Estimated by a model fitted to DFT

Formula, Method, Remark, Work of separation [J/m²]
CoPt(001) [P4/mmm]/Tc(0001) [P63/mmc], ML-estimated r2SCAN+rVV10, -, 4.91
Ni3Si(100) [Pm-3m]/TaIr3(100) [Pm-3m], ML-estimated r2SCAN+rVV10, -, 5.7
PtGe2(101) [Pnnm]/Ta(110) [Im-3m], ML-estimated r2SCAN+rVV10, -, 3.8
Ta(111) [Im-3m]/La2BiO2(103) [I4/mmm], ML-estimated r2SCAN+rVV10, -, 2.14
Fm-3m NaCl(100) on P-4m2 InGaP2(100) [zincblende (110)], ML-estimated r2SCAN+rVV10, -, 0.36
Zr5Te4(110) [I4/m]/ZrTe3(001) [P21/m], ML-estimated r2SCAN+rVV10, -, 0.78
Ir2P(111) [Fm-3m]/PbTi3O7(001) [P21/m], ML-estimated r2SCAN+rVV10, this method failed a lab check: work of separation, 1.3
PdAs2(110) [Pa-3]/Ag(100) [Fm-3m], ML-estimated r2SCAN+rVV10, -, 1.61